Surrogate-model predictions

Pmn21 WTe2(001) on R-3m Ca2Pt3O8(0001) / surrogate r²SCAN+rVV10 (remark: this method failed a lab check: work of separation) / work of separation per unit area 0.45 J/m^2
cubic ScAl3(111) on cubic Ir(111) / surrogate r²SCAN+rVV10 / work of separation per unit area 4.78 J/m^2
cubic HfC(100) on hexagonal NbGe2(10-10) / surrogate r²SCAN+rVV10 / work of separation per unit area 2.45 J/m^2
P42/mmc PtS(110) on R-3 CaSnF6(11-20) / surrogate r²SCAN+rVV10 / work of separation per unit area 0.46 J/m^2
monoclinic InNbO4(010) on rhombohedral Cs2O(0001) / surrogate r²SCAN+rVV10 / work of separation per unit area 0.44 J/m^2
P42/mnm CrO2(110) on P42/nmc HfO2(100) / surrogate r²SCAN+rVV10 (remark: this method failed a lab check: work of separation) / work of separation per unit area 1.48 J/m^2
cubic Nb3Au(110) on orthorhombic Cu2GeTe3(010) / surrogate r²SCAN+rVV10 / work of separation per unit area 2.77 J/m^2
TiSi2(001) (Cmcm) on hexagonal CuI(10-10) / surrogate r²SCAN+rVV10 (remark: this method failed a lab check: work of separation) / work of separation per unit area 1.14 J/m^2
cubic Nb(110) on orthorhombic SrSi6N8(110) / surrogate r²SCAN+rVV10 (remark: this method failed a lab check: work of separation) / work of separation per unit area 3.69 J/m^2
Pm-3m ZrRu(111) on Fd-3m Pd13Te3(111) / surrogate r²SCAN+rVV10 / work of separation per unit area 4.52 J/m^2
hexagonal CoSn(20-21) on cubic LaB6(111) / surrogate r²SCAN+rVV10 / work of separation per unit area 1.7 J/m^2
cubic LaSn3(110) on trigonal SiO2(10-11) / surrogate r²SCAN+rVV10 (remark: this method failed a lab check: work of separation) / work of separation per unit area 2.29 J/m^2
R-3m Ti5Al2C3(0001) on Pm-3m NdCd(100) / surrogate r²SCAN+rVV10 / work of separation per unit area 2.86 J/m^2
trigonal Ti2O(10-10) on orthorhombic Ge2ON2(110) / surrogate r²SCAN+rVV10 (remark: this method failed a lab check: work of separation) / work of separation per unit area 4.39 J/m^2
cubic BaO(100) on tetragonal Sr4P2O(001) / surrogate r²SCAN+rVV10 / work of separation per unit area 0.66 J/m^2
cubic TbMg(110) on tetragonal BaTiO3(100) / surrogate r²SCAN+rVV10 (remark: this method failed a lab check: work of separation) / work of separation per unit area 2.51 J/m^2